Machine-learning estimates, not calculations

Task: estimate the ML-r²SCAN+rVV10 result for Pm-3m Cu3Au(100) grown on P21/m HfSe3(001) (remark: this method failed a lab check: work of separation).
Answer: work of separation 1.43 J/m²

Q: What does ML-r²SCAN+rVV10 give for Im-3m Nb(100) on P-3m1 Ta2C(0001)?
A: The work of separation is 4.61 J/m².

Task: estimate the ML-r²SCAN+rVV10 result for P-6m2 LiPd(0001) grown on Pm-3m Ti3AlN(110).
Answer: work of separation 4.08 J/m²

Task: estimate the ML-r²SCAN+rVV10 result for P4/mmm CoPt(100) grown on Pm-3m TiRe(111).
Answer: work of separation 5.61 J/m²

Task: estimate the ML-r²SCAN+rVV10 result for P63/mmc Os(0001) grown on R-3m PtTe(0001).
Answer: work of separation 1.87 J/m²

Q: What does ML-r²SCAN+rVV10 give for P-421m BaSe3(001) on I41/a CaZnF4(001)?
A: The work of separation is 0.65 J/m².

Q: What does ML-r²SCAN+rVV10 give for Fm-3m Pd(110) grown on Fm-3m PbS(100) (remark: this method failed a lab check: work of separation)?
A: The work of separation is 1.99 J/m².

Q: What does ML-r²SCAN+rVV10 give for Fm-3m Ag(111) grown on I-42d ZnSnP2(110) (remark: this method failed a lab check: work of separation)?
A: The work of separation is 1.37 J/m².

Q: What does ML-r²SCAN+rVV10 give for I4/mmm In(101) grown on P42/mnm V8N(100)?
A: The work of separation is 3.01 J/m².

Q: What does ML-r²SCAN+rVV10 give for the Au(001)/TiSi-terminated Ti5Si3(10−11) (Mn5Si3 type) interface (remark: this method has passed no lab check, and failed one on pairs that react)?
A: The work of separation is 3.16 J/m².

Q: What does ML-r²SCAN+rVV10 give for Pnma Cr3C2(100) grown on Pm-3m NiAl(110)?
A: The work of separation is 3.72 J/m².

Task: estimate the ML-r²SCAN+rVV10 result for Pm-3m HoHg(110) on I-43d Bi4Ge3O12(100) (remark: this method failed a lab check: work of separation).
Answer: work of separation 2.66 J/m²

Q: What does ML-r²SCAN+rVV10 give for Fm-3m Ag(110) on Pnma YCuS2(101) (remark: this method failed a lab check: work of separation)?
A: The work of separation is 1.04 J/m².

Task: estimate the ML-r²SCAN+rVV10 result for P-3m1 CaZn2As2(10-11) on R-3m Sr2NBr(10-14).
Answer: work of separation 0.91 J/m²

Task: estimate the ML-r²SCAN+rVV10 result for Fm-3m LiF(100) grown on P213 RuGe(100).
Answer: work of separation 0.41 J/m²

Q: What does ML-r²SCAN+rVV10 give for Pnma TiB(210) grown on Fm-3m GdSb(100)?
A: The work of separation is 2.15 J/m².

Q: What does ML-r²SCAN+rVV10 give for Fm-3m InTe(111) grown on Fd-3m Bi2Ir2O7(111)?
A: The work of separation is 1.39 J/m².

Q: What does ML-r²SCAN+rVV10 give for Pm-3n V3Sb(111) grown on Fd-3m Bi2Ru2O7(111)?
A: The work of separation is 4.34 J/m².

Q: What does ML-r²SCAN+rVV10 give for Fm-3m BaO(100) grown on F-43m CuCl(110)?
A: The work of separation is 0.36 J/m².

Q: What does ML-r²SCAN+rVV10 give for I41md NbAs(103) grown on P42/mnm GeO2(110) (remark: this method failed a lab check: work of separation)?
A: The work of separation is 0.61 J/m².

Q: What does ML-r²SCAN+rVV10 give for Cmcm ZrGe2(001) grown on I-42d AgAlS2(110) (remark: this method failed a lab check: work of separation)?
A: The work of separation is 0.92 J/m².

Q: What does ML-r²SCAN+rVV10 give for Fd-3m Ge(100) grown on I4mm BaSrTi2O6(110) [perovskite (100)]?
A: The work of separation is 1 J/m².

Task: estimate the ML-r²SCAN+rVV10 result for the Pd(001)/WC-terminated W2C(110) (ζ-Fe2N type) interface (remark: this method has passed no lab check, and failed one on pairs that react).
Answer: work of separation 4.17 J/m²

Task: estimate the ML-r²SCAN+rVV10 result for P63/mmc Ti3AlC2(0001) on Fm-3m Co2FeSi(110).
Answer: work of separation 4.69 J/m²

Task: estimate the ML-r²SCAN+rVV10 result for P63/mmc Ta2GaC(0001) grown on Pm-3m Ca3SnO(110) (remark: this method failed a lab check: work of separation).
Answer: work of separation 1.5 J/m²

Task: estimate the ML-r²SCAN+rVV10 result for C2/m TaSb2(10-1) grown on P-31m SrSb2O6(11-20) (remark: this method failed a lab check: work of separation).
Answer: work of separation 0.75 J/m²

Q: What does ML-r²SCAN+rVV10 give for R-3m RbLaS2(10-14) grown on P213 FeSi(110)?
A: The work of separation is 1.02 J/m².

Q: What does ML-r²SCAN+rVV10 give for Pm-3m BaNbO3(110) on P213 PtAl(110)?
A: The work of separation is 1.64 J/m².

Task: estimate the ML-r²SCAN+rVV10 result for I4/mmm TaNi2(001) on Pm-3m TlBr(100) (remark: this method failed a lab check: work of separation).
Answer: work of separation 0.82 J/m²

Q: What does ML-r²SCAN+rVV10 give for R-3m Pt2Te3(0001) on P42/mnm Bi2MgO6(101) (remark: this method failed a lab check: work of separation)?
A: The work of separation is 1.02 J/m².

Q: What does ML-r²SCAN+rVV10 give for the Cu(111)/LiF(001) (rock salt type) interface (remark: this method failed a lab check: a work of adhesion's change between two substrates)?
A: The work of separation is 0.36 J/m².

Task: estimate the ML-r²SCAN+rVV10 result for Fd-3m Pd13Te3(111) grown on Pm-3m TiRe(111).
Answer: work of separation 5.29 J/m²